Learned estimates of DFT results for materials that may not exist

We ran ML-r²SCAN on hexagonal Mn4ZnC2P (P-6m2, #187) and found that its real part of the dielectric constant at a wavelength of 633 nm is 5.8.
We ran ML-r²SCAN on tetragonal La2Nb4GeSb3 (P-4m2, #115) and found that its Pugh ratio (K/G) is 2.38.
We ran ML-r²SCAN with HSE06 band edges on a B-for-Ge substitution in orthorhombic dicalcium germanide (Pnma, #62) (in the growth that favours it most) (remark: further charges may be stable) and found that its charge-state 0 formation energy (E_F at the VB maximum) is 1.78 eV.
We ran ML-r²SCAN on CaGa2InSi (Imm2) and found that its ε″ (interband, 5 eV) is 5.31.